Estimates, from a fitted model

ML-estimated unit-cell parameter a [angstroms]
cubic Sr5.76Eu0.24Li23 (space group Fm-3m, cubic), 9.33
cubic Sm4Ga10.7FeGe1.3 (space group Im-3m, cubic), 9.07
tetragonal BaCr2P2 (space group I4/mmm, tetragonal), 3.810
ScGe4Ir4 (space group I41/acd), 9.07
tetragonal SrTe3 (space group P-421m, tetragonal), 7.68
hexagonal HoFe3B2 (space group P6/mmm, hexagonal), 5.112
hexagonal RbMnI3 (space group P63/mmc, hexagonal), 7.99
tetragonal Ru0.89Ir0.11O2 (space group P42/mnm, tetragonal), 5.024